Every entry in this file is a machine-learned estimate of what the listed functional would return, not a calculated or measured result. Some random noise has been added.

Property: neutral-pair binding energy; system: As on the O sublattice directly beside an interstitial Sc atom in wurtzite BeO; ML-HSE06 value: about 5.4 eV.
The short answer is that the ML-HSE06 pair binding strength (energy by which the neutral pair lies below its separate neutral constituents) for a defect pair in bulk 2H-MoS2 with Re occupying one Mo site next to the Ru interstitial is 0.3 eV.
For Na at a site normally held by Ga directly beside the S_As substitutional defect in GaAs (F-43m), the pair binding energy (neutral charge states, negative if unbound) expected from ML-HSE06 is 2.4 eV.
ML-HSE06 | the first-neighbour pair formed by one N atom in place of a host Te atom and an interstitial Sc atom in zinc-blende CdTe (remark: all defects neutral) | pairwise binding energy | about 2.8 eV
Evaluating the pair binding energy for a pair of adjacent defects in bixbyite Sc2O3 comprising an interstitial vanadium atom and H substituting for O (remark: all defects neutral) with ML-HSE06 gives 1.62 eV.
The ML-HSE06 prediction for the binding energy (cost of moving the two defects far apart, all species neutral) of the 1NN complex of an empty In lattice site with the F interstitial in InGaAs2 is 1.3 eV.
Here the defect-defect binding energy for a complex of W on the Te sublattice and an extra Ru atom on the monolayer at nearest-neighbour separation in monolayer MoTe2 (remark: all defects neutral) is given by ML-HSE06 as 1.8 eV.
At the ML-HSE06 level, the binding energy (separated minus paired, all defects neutral) for the first-neighbour pair formed by As at a site normally held by O and Mo substituting for Hf in monoclinic HfO2 is 1.69 eV.
